compound  space group  method  optical constant n at 589 nm
Zn3H6Ir8Se4O12  Pmmm  ML-r2SCAN shifted to the HSE06 gap  3.0
C26H22Sc2Br6S4  P-1  ML-r2SCAN+rVV10 shifted to the HSE06 gap  2.0
LiFe(AsO<sub>4</sub>)F  Pbcn  ML-r2SCAN+U shifted to the HSE06 gap  1.9
Ba<sub>2</sub>BiO<sub>2</sub>SeBr  P2<sub>1</sub>/m  ML-r2SCAN+rVV10 shifted to the HSE06 gap  2.2
Ba<sub>2</sub>ScGaTe<sub>5</sub>  Cmc2<sub>1</sub>  ML-r2SCAN+rVV10 shifted to the HSE06 gap  3.2
C<sub>6</sub>H<sub>4</sub>BrHgVO<sub>2</sub>  C2/c  ML-r2SCAN+rVV10 shifted to the HSE06 gap  2.1
Y7InV8O32  I-4  ML-r2SCAN shifted to the HSE06 gap  2.2
KMoH<sub>2</sub>Se<sub>8</sub>  P-1  ML-r2SCAN+U+rVV10 shifted to the HSE06 gap  3.2